Surrogate-model predictions

Compound; Symmetry; Case; Method; Result
Al2O3; C2/m; C migration by the interstitial mechanism, θ-phase, charge 0; estimated r2SCAN; long-range migration barrier 1.52 eV
La2O3; -; interstitially diffusing Co [+3], hexagonal; surrogate r2SCAN; energy barrier for diffusion (excluding formation) 1.43 eV